# Estimates from a network trained on simulations for known or invented materials

With ML-r2SCAN+U+rVV10, we obtain for tetragonal CeCrZrO6 in P42nm a mh of 3.5 m_e.

Calculations on the crystalline TiWCu2/amorphous silica interface with ML-r2SCAN (remark: a learned potential made the glass) yield an unrelaxed W_sep of 1.87 J/m2.

With ML-r2SCAN, we obtain for the (01-15) surface of Ca2AuO2Cl in R-3m a surface energy of 0.66 J/m2.

Calculations on Li5TiP3 in P21/c with ML-GW (G0W0 from r2SCAN) yield an estimated electronic band gap of 1.90 eV.

With ML-r2SCAN, we obtain for MnAl6ReIr2 in Imm2 a free-carrier plasma frequency of 2.80 eV.

Calculations on Pd on Ge's site in Ge3N4 in P31c with an ML model of the study of a defect (r2SCAN, against HSE06's band edges) (remark: further charges may be stable) yield a defect formation enthalpy at mid-gap EF under the growth conditions most favourable to the defect of 5.82 eV.

With ML-r2SCAN, we obtain for Dy5Cd in C2/m a shear modulus of 26.9 GPa.

Calculations on rhombohedral Li4MgSi2 in R-3m with ML-r2SCAN+rVV10 yield a ΔHf of -0.21 eV per atom.